Surrogate-model predictions for real and hypothetical materials (not first-principles results).

| Compound | Symmetry | System | Theory | Remark | Result |
|---|---|---|---|---|---|
| H₆Np₆PoS₂Se₃ | P1̄, no. 2 | - | ML-r2SCAN+rVV10 | - | formation energy -1.27 eV per atom |
| Sc₃YO₆ (scandium yttrium oxide) | R3̄, no. 148 | Scᵢ diffusion, ion charge: 3, path: the easiest | ML-r2SCAN on a learned potential's paths | - | activation barrier for hopping 1.82 eV |
| ZrRh₃ (110)/SnO₂ (100) | - | - | ML-r2SCAN+rVV10 | this method failed a lab check | interface separation energy 2.59 J/m² |
| CrK₄Mo₃O₁₆Tl₄ | P4̄3m, no. 215 | - | ML-r2SCAN | - | high-frequency dielectric constant ε_∞ (r2SCAN) 3.36 |
| RaBe₂As₂ (radium beryllium arsenide) | I4/mmm, no. 139 | (001) slab, from the bulk band edges | ML-r2SCAN+rVV10 | - | ionization potential 1.72 eV |
| Hf₃NbC₄ (hafnium niobium carbide) | Cmmm, no. 65 | - | ML-r2SCAN | - | formation energy -0.99 eV per atom |
| a-HfSiO₄ with a crystalline Zr₃HfC₄ overlayer | - | - | ML-r2SCAN | a learned potential made the glass; this method failed a lab check | effective work function 4.73 eV |
| glassy Al₂O₃-GeO₂-TiO₂ (molar ratio 52.7:36.6:10.7) | - | - | ML-r2SCAN with HSE06's shift | a learned potential made the glass; this method failed a lab check | estimated Tauc optical gap 4.57 eV |
| AlCCu₂Te₄ | I4̄, no. 82 | neutral tellurium vacancy (VTe), tellurium chemical potential at its upper limit | ML-r2SCAN+rVV10 | - | formation energy E_f 1.73 eV |
| amorphous Ge23As13Sb64 | - | - | ML-r2SCAN+D3 | a learned potential made the glass | estimated energy gap excluding band tails 1.05 eV |
| Sc₄Mo₇Ge₆ (scandium molybdenum germanide) | Im3̄m, no. 229 | (321) slab | ML-r2SCAN | - | surface energy γ 2.02 J/m² |
| Sr16V7SiO32 | P-1 | - | ML-PBEsol+U | - | static k value 33.1 |
| glassy P₂O₅-SiO₂ (molar ratio 37:63) | - | - | ML-r2SCAN | a learned potential made the glass | static relative permittivity 4.44 |
| Cu3Au(111) on KBr(110) (rock salt structure) | - | - | ML-r2SCAN+rVV10 with HSE06 band edges | - | Schottky barrier to the conduction band 2.47 eV |
| amorphous Sn42Si29W29 oxide | - | - | ML-r2SCAN | a learned potential made the glass | static relative permittivity 9.0 |
| Ru-Sc compound RuSc | Pnma, no. 62 | Sc_Ru + Ru_Sc antisite pair, charge: 0 | ML-r2SCAN | - | energy required to interchange two atoms on nearby lattice sites 1.96 eV |